Machine-learning estimates, not calculations

Compound  Symmetry  Case  Functional  Remark  Result
4H-SiC  -  complex of Te at a site normally held by Si and the Cr interstitial at nearest-neighbour separation  ML-HSE06  shallow levels aren't counted  transition level above valence band (+3/+2) 1.03 eV
wurtzite AlN  P63mc  Ca on the Al sublattice directly beside a single Te atom replacing N  estimated HSE06  shallow levels aren't counted  energy of the +4/+3 transition above the valence band top 0.43 eV